Estimates, from a fitted model

For each compound: ML-estimated fundamental band gap [electron-volts]; ML-estimated melting temperature [K]; ML-estimated incompressibility [GPa]
RbScSe2 = 2.40, 1576, 43.8
monoclinic RhGe3As3 [#8] = 0.80, 1085, 98
AsHoOZn = 1.88, 1864, 93
As0.25P1.75O3 = 5.08, 566, 18.1
NaNi2GaO4 = 3.23, 1844, 148
SrMgS2 = 4.20, 1960, 60
PPb0.94Sn0.06Se3 = 1.80, 1018, 34.3
VSnF3 = 2.24, 968, 50